- Li3Al3Cd2P4S10 (C2): ML-HSE electronic permittivity 4.8
- BaSeO4 (Pnma, no. 62): ML-r²SCAN electronic permittivity 2.9
- GaLaCaO4 (Pnma, no. 62): ML-r²SCAN and HSE06 electronic permittivity 3.3
- AgNa5P2 (P63/mmc, no. 194): ML-r²SCANh electronic permittivity 5.7
- InBaGe4P7 (P63mc, no. 186): ML-r²SCAN electronic permittivity by r2SCAN 11
- Ruddlesden-Popper Hf2Sr3O7 (Cmc21, no. 36): ML-HSE electronic permittivity 3.7
- SiTeO4 (Pbcn): ML-r²SCAN electronic permittivity 3.7
- AgGaIn10Tl6S22 (P21, no. 4): ML-r²SCAN electronic permittivity 6.5
- TaBi3O7 (C2221, no. 20): ML-r²SCAN electronic permittivity by r2SCAN 6.0
- Ca6TeSe3S2 (C2/m, no. 12): ML-HSE electronic permittivity 5.0
- FeTeO3 (P212121, no. 19): ML-HSE electronic permittivity 4.3
- Sr3PN (Pm-3m): ML-HSE electronic permittivity 6.9
- ZnCoF4 (P21/c): ML-r²SCAN and HSE06 electronic permittivity 2.3
- Ta2SrBaO7 (Immm, no. 71): ML-r²SCAN electronic permittivity 4.3
- Co2CdF6 (P-31m, no. 162): ML-r²SCAN+U and HSE06 electronic permittivity 2.4
- ZnNiCoP2O8 (C2, no. 5): ML-r²SCAN+U and HSE06 electronic permittivity 3.1
- ScZr3Tm3Se6S6 (C2, no. 5): ML-r²SCAN electronic permittivity by r2SCAN 7.4
- CoZn2O4 (P4122, no. 91): ML-r²SCAN+U and HSE06 electronic permittivity 5.8
- PtCeSb (F-43m, no. 216): ML-r²SCAN electronic permittivity 19
- Ca2YGaS5 (Cmc21): ML-HSE electronic permittivity 5.2
- HfMn2F8 (C2/m, no. 12): ML-r²SCAN+U and HSE06 electronic permittivity 2.3
- Sr2NiTlBr7 (Imma): ML-r²SCAN+U and HSE06 electronic permittivity 3.6
- Pd3Sb2S8 (P-3m1, no. 164): ML-HSE electronic permittivity 7.0
- Hf16Sr7BaO40 (P1, no. 1): ML-r²SCANh electronic permittivity 3.8
- V2LuK2CsO8 (P-1, no. 2): ML-r²SCAN electronic permittivity 3.2
- GeOS (I212121, no. 24): ML-r²SCAN+U and HSE06 electronic permittivity 3.8
- LuCdSrAsSe2 (P21/m, no. 11): ML-HSE electronic permittivity 7.3
- Hf2NbZn7N9 (P3, no. 143): ML-r²SCAN electronic permittivity 6.8
- InLi3K2O4 (P-3m1, no. 164): ML-HSE electronic permittivity 3.0
- Ti(CO3)2 (P63/mmc): ML-HSE electronic permittivity 3.5
- CuO2C2N2 (P-1, no. 2): ML-HSE electronic permittivity 3.4
- MoNpSr2O6 (P21/c, no. 14): ML-r²SCAN+U and HSE06 electronic permittivity 5.0